Values estimated by a neural network (not simulated directly)

Formula & Space group & System & Theory & Remark & Result \\
\hline
Hf(0001)/LaAlO3(10−14) & - & - & ML-r2SCAN+rVV10 with HSE06 band edges & - & n-type Schottky barrier 0.9 eV \\
amorphous MgTiO3 on monolayer MoS2 & - & - & ML-r2SCAN with hybrid band edges & a learned potential made the glass; this method failed a lab check & electron barrier height 1.8 eV \\
Tb2O3 & P-3m1, #164 & Sc_Tb & ML-r2SCAN with HSE06 band edges & further charges may be stable; 4f levels left out & acceptor ionization energy (0/1-) 5.4 eV \\
K7CrCo7H30 & Pnma, #62 & - & ML-HSE06 hybrid DFT & - & predicted bandgap 1.6 eV \\
LiUVF9 & I41/a, #88 & - & ML-r2SCAN+U & - & hole mass 27 m₀ \\
melt-quenched amorphous Hf0.49La0.45Pb0.06O1.715 & - & - & ML-r2SCAN with HSE06's shift & a learned potential made the glass; this method failed a lab check & predicted Tauc gap 4.5 eV \\
Ti2Nb5Rh & Pbam, #55 & - & ML-r2SCAN meta-GGA & - & enthalpy of formation -0.2 eV per atom \\
Zr2Zn & P63/mmc, #194 & - & ML-r2SCAN meta-GGA & - & predicted bandgap 0.0 eV \\
Na2HfInBC8 & P-3m1, #164 & - & ML-r2SCAN+rVV10 & - & predicted bandgap 0.0 eV \\
K3AsTe4 & Pmn21, #31 & - & ML-r2SCAN meta-GGA & - & predicted bandgap 0.7 eV \\
BL AlGeTe & - & - & ML-r2SCAN+rVV10 & this method failed a lab check & work of separation 0.24 J/m2 \\
Al0.5Ga0.5As0.0625P0.9375/Al0.5625Ga0.4375As0.0625P0.9375 on In0.25Ga0.75As(001) & - & - & ML-HSE06 + spin-orbit coupling & this method failed a lab check & conduction band offset E_c(Al0.5625Ga0.4375As0.0625P0.9375) − E_c(Al0.5Ga0.5As0.0625P0.9375) 0.0 eV \\
Ba2MnF7 & P21 & - & ML-r2SCAN+U & - & K_0 50 GPa \\
Y2BiO2(001)/GaSb(110) junction & - & - & ML-r2SCAN+rVV10 & this method failed a lab check & work of separation 1.9 J/m2 \\
Hf on a Ga2AsSb(001) substrate & - & - & ML-r2SCAN meta-GGA & - & areal energy density of the interface -0.6 J/m2 \\
Ga8Te3S9(10-1) slab & P2/c, #13 & from the bulk band edges & ML-r2SCAN+rVV10 & - & VBM depth below vacuum 5.9 eV \\
amorphous Fe80Ge12Al8 oxide & - & - & ML-r2SCAN with HSE06's shift & a learned potential made the glass; this method failed a lab check & predicted Tauc gap 3.9 eV \\
CsGaMoO2(PO4)2 & P-1, #2 & - & ML-HSE06 hybrid DFT & - & high-frequency dielectric constant 2.8 \\
a-Nb47Zr53 & - & - & ML-r2SCAN meta-GGA & a learned potential made the glass; the modulus is about 15% above a fully relaxed glass's & Young's modulus of elasticity 71 GPa \\
Ca4Ag3Ga & Pmm2 & - & ML-r2SCAN meta-GGA & - & G-modulus 16 GPa \\
La2Pt6RhSi & C2/m, #12 & - & ML-r2SCAN meta-GGA & - & enthalpy of formation -1.0 eV per atom \\
CaLa2GeO6 & P21/m, #11 & - & ML-r2SCAN meta-GGA & - & optical dielectric constant calculated with r2SCAN 4.1 \\
AlAs/In0.3125Ga0.6875As0.25Sb0.75 on InP(001) & - & - & ML-HSE06 + spin-orbit coupling & this method failed a lab check & conduction band offset E_c(In0.3125Ga0.6875As0.25Sb0.75) − E_c(AlAs) -0.1 eV \\
Hf5Co2As3 & R-3m, #166 & - & ML-r2SCAN meta-GGA & - & plasma energy ħω_p (r2SCAN) 2.3 eV \\
Ir(111)/YTaO4(010) & - & - & ML-r2SCAN+rVV10 with HSE06 band edges & - & n-type Schottky barrier 1.6 eV \\
interface between a-Zr0.7Nb0.3O1.31N0.56 and 4H-SiC & - & - & ML-r2SCAN with hybrid band edges & a learned potential made the glass; this method failed a lab check & electron barrier height -0.7 eV \\
Ag2Zn7 & P321 & - & ML-r2SCAN meta-GGA & - & unscreened plasma frequency 7.0 eV \\
Tl6Po2O & P-3m1, #164 & - & ML-HSE06 hybrid DFT & - & predicted bandgap 0.0 eV \\
Ti2Ni2AlBi & I-42d, #122 & Te_Bi & ML-HSE06 hybrid DFT & further charges may be stable & E(1+/0) - E_VBM 0.6 eV \\
SrMn3(CO3)4 & R32, #155 & - & ML-r2SCAN+U & - & average electron effective mass 1.9 m₀ \\
MgZnSe2 & P3m1 & - & ML-r2SCAN+rVV10 & - & K_0 58 GPa \\
melt-quenched amorphous Al0.75Si0.11Y0.07La0.07O1.555 & - & - & ML-r2SCAN meta-GGA & a learned potential made the glass & formation energy -3.2 eV per atom \\